Machine-learning estimates, not calculations

Within ML-estimated r2SCAN+rVV10, a film of Na2Te (110) on zinc-blende BN (110) is found to have a work of separation of 0.52 J/m².

Within ML-estimated r2SCAN+rVV10, a film of Pd4Se (001) on Ni3Se2 (10-11) is found to have a work of separation of 2.03 J/m².

Within ML-estimated r2SCAN+rVV10, a film of RuAl (100) on Sb2Te (0001) is found to have a work of separation of 3.45 J/m².

Within ML-estimated r2SCAN+rVV10, V (110) deposited on SnO2 (101) (remark: this method failed a lab check: a work of adhesion's change between two substrates) is found to have a work of separation of 5.3 J/m².